Ti3W(AsO4)6 (space group R3, No. 146)
functional: ML-r²SCAN shifted to the HSE06 gap
refractive index for 589 nm light polarised normal to the c axis: 1.93

La5Y10GaAg12Pt2 (space group P4/mmm, No. 123)
functional: ML-r2SCAN meta-GGA
700–1350 nm absorption cross section per volume of a sphere in water in the small-particle limit: 6.92 μm²/μm³